Mg3Pd6Sc8Ta (I-43m, cubic), neutral Vac_{Sc}, scandium-rich environment by ML-r2SCAN => defect formation energy 1.69 eV
ordered Sc0.25Al0.75N (Cmmm, orthorhombic), neutral Vac_{N}, nitrogen-rich environment by ML-r2SCAN => defect formation energy 4.63 eV
Y2Co7 (R-3m), neutral Y vacancy, Y-rich by ML-r2SCAN => defect formation energy 1.95 eV
YZrGe2 (Amm2), neutral Zr vacancy, Zr-rich by ML-r2SCAN => defect formation energy 2.96 eV
BiScSe3 (P21/m), neutral Se vacancy, Se-rich by ML-r2SCAN+rVV10 => defect formation energy 1.89 eV
Co21Ge2Tl6 (Fm-3m, cubic), neutral Vac_{Tl}, thallium-rich environment by ML-r2SCAN => defect formation energy 0.20 eV
LaS6Sb3 (R-3m, rhombohedral), neutral Vac_{S}, sulfur-rich environment by ML-r2SCAN+rVV10 => defect formation energy 1.62 eV
AgAs2KLa2S2 (P-4m2, tetragonal), neutral Vac_{Ag}, silver-rich environment by ML-r2SCAN => defect formation energy 0.22 eV